1. junction between In₀.₅Ga₀.₅P and In₀.₈₁₂₅Al₀.₁₈₇₅P, pseudomorphic on AlAs₀.₆₂₅P₀.₃₇₅(001): ML-HSE06 + spin-orbit coupling (remark: this method failed a lab check) valence band offset (first layer relative to the second layer) -0.03 eV
2. Hg5 Tl7 [C2/m, No. 12], Hg–Tl antisite pair, charge: 0: ML-r²SCAN close anti-site pair energy 0.14 eV
3. amorphous Si93Hf7 oxide: ML-r2SCAN+rVV10 (remark: a learned potential made the glass) mass density (ρ) 2.59 g/cm3
4. Ag3 Ge4 In1 La6 Rh10 (112) [Immm, No. 71]: ML-RPBE E_ads(H) from RPBE -0.58 eV
5. O7 Sb2 Zn2 (111) [Fd3̄m, No. 227]: ML-RPBE E_ads(O) from RPBE 2.73 eV
6. Zn3SiAs2S2 [P-4m2], P on Si's site: ML-HSE06 (remark: further charges may be stable) trap level Et − Ev (+/0) 1.33 eV
7. As1 Dy1 O1 Ru1 (111) [P4/nmm, No. 129]: an ML model of the study of adsorption in HSE06 (starting from r2SCAN's structures) CO adsorption energy (HSE06) -1.99 eV
8. Ge2 N6 Sr5 [C2/m, No. 12], point defect V_Sr⁰, strontium chemical potential at its upper limit: ML-r²SCAN energy of formation 4.62 eV
9. Bi2 Nb4 O13 [C2, No. 5], at T = 300 K: ML-r²SCAN lattice contribution to thermal conductivity in the isotopically pure limit 1.67 W m⁻¹ K⁻¹
10. NiB/β-Ga₂O₃(001) stack: ML-r2SCAN with HSE06 band edges (remark: this method failed a lab check) n-type Schottky barrier height 0.54 eV
11. corundum-structured In₂O₃(011̄2)/AgMg(110) interface: ML-r2SCAN+rVV10 with HSE06 band edges n-type Schottky barrier height -0.40 eV
12. CoAl(110) on B-ended ZrB2(0001) (aluminium diboride structure): ML-r2SCAN+rVV10 (remark: this method failed a lab check) work of separation W_sep 4.75 J m-2